crystal & theory & specific interfacial energy [J m⁻²] \\
\hline
ScIn3 on Si(111), with segregated Li & ML-r2SCAN meta-GGA & 0.45 \\